Surrogate-model predictions

compound; symmetry; system; method; remark; result
ZrSiO4; -; Zn in interstitial configuration, q = +2, zircon-type; surrogate HSE06; -; diffusion barrier 0.09 eV
zinc-blende ZnTe; -; Ru atom at an interstitial site in charge state +1; surrogate r2SCAN; -; migration barrier 0.79 eV
wurtzite GaN; P63mc; Sr occupying one Ga site and Zn on the Ga sublattice on neighbouring sites; ML-predicted HSE06; -; charge-conserving binding energy for Sr_Ga(+1) + Zn_Ga(0) → Sr_Ga–Zn_Ga(+1) 0.78 eV
zinc-blende GaAs; -; Li_i defect with one Hf atom in place of a host Ga atom as its nearest neighbour; ML-HSE06; -; binding energy of the 0 complex -0.01 eV
cuprite Cu2O; -; substitutional F on the O site with one Sr atom in place of a host Cu atom as its nearest neighbour; ML-estimated HSE06; -; pair binding energy at total charge 0 1.38 eV
zinc-blende ZnS; F-43m; complex of Hf occupying one Zn site and the Ni interstitial at nearest-neighbour separation; estimated HSE06; shallow levels aren't counted; ε(+2/+1) above the valence band maximum 2.38 eV
cubic BN; -; C on the B sublattice next to the Ca-on-B substitution; estimated HSE06; shallow levels aren't counted; 0/-2 thermodynamic level (from VBM) 5.52 eV
bixbyite Y2O3; -; Li on Y's site next to interstitial Co; ML-predicted HSE06; shallow levels aren't counted; transition level below conduction band (0/-1) 2.45 eV
diamond cubic Si; -; F interstitial immediately neighbouring Ag substituting for Si; surrogate HSE06; -; binding energy in the neutral charge state 1.47 eV
zinc-blende GaSb; -; Ca at a site normally held by Ga as a nearest neighbour of the Na interstitial; ML-estimated HSE06; -; pair binding energy (Ca_Ga(-1) + Na_i(+1) → Ca_Ga–Na_i(0)) 0.39 eV
4H-SiC; -; Ge on C's site next to O on C's site; estimated HSE06; -; pair binding energy (Ge_C(0) + O_C(0) → Ge_C–O_C(0)) 0.92 eV
bcc Nb; -; interstitially diffusing B; ML-r2SCAN; -; migration barrier 1.07 eV
Al2O3; C2/m; Mo(i)(+1), θ-phase; ML-estimated r2SCAN; -; migration energy 0.62 eV
diamond; -; Al on C's site next to interstitial N; ML-HSE06; shallow levels aren't counted; +1/0 ionization level above the VBM 0.76 eV
rutile SnO2; -; complex of a Lu atom occupying a Sn site and a Cu atom at an interstitial site; ML-HSE06; -; neutral complex dissociation energy 3.01 eV
zircon-type HfSiO4; -; La on Hf's site next to Y on Hf's site; estimated HSE06; shallow levels aren't counted; ε(+1/0) referenced to the valence band edge 0.1 eV